Co on Te's site in Ca2WTeO8 (P2/c) was studied in ML-HSE06 hybrid DFT (remark: further charges may be stable), where its transition level above valence band (+1/0) equals 0.62 eV.